Machine-learning estimates for possibly hypothetical materials:

When Y2RuGa3 in R-3m is calculated with ML-r²SCAN, the bulk modulus is 107 GPa.

We ran ML-r2SCAN+rVV10 with HSE06 band edges on tetragonal titanium trialuminide (101) on a cubic beryllium sulfide (110) substrate (remark: this method failed a lab check) and found that its n-type Schottky barrier height is 1.34 eV.

When Ca3V2O8 (tricalcium divanadate) in P212121 (at 300 kelvin) is calculated with ML-r²SCAN, the lattice contribution to thermal conductivity in the isotopically pure limit is 1.80 W/(m K).

When the ZnxCd1−xSe (x = 0.6875)–MgS1−xSex (x = 0.5) heterointerface, (001) orientation, at the in-plane lattice constant of Zn0.8125Cd0.1875Se is calculated with ML-HSE06 + spin-orbit coupling (remark: this method failed a lab check), the conduction band discontinuity ΔEc (positive if higher in the second layer) is 0.83 eV.

When Y5Sn3 on 4H-SiC(0001) is calculated with ML-r²SCAN, the interfacial energy γ is 1.59 J/m².

We ran ML-r2SCAN+rVV10 with HSE06 band edges on an orthorhombic LaOS(111)/tetragonal barium titanate (100) stack and found that its valence band discontinuity ΔEv (positive if higher in the film) is 2.44 eV.

When a (0001)-oriented Na3C2As surface in P-3m1 is calculated with ML-RPBE, the RPBE adsorption energy of H is 0.58 eV.

We ran ML-r2SCAN with HSE06 band edges on a V(Se) center in Na2Ge3Se3 in R-3 (at the allowed chemical potentials that minimize its formation energy) (remark: further charges may be stable) and found that its defect formation enthalpy with the Fermi energy at midgap is 1.38 eV.